- CaLaYSe4 [P2/m]: ML-HSE06 estimated band gap 2.0 eV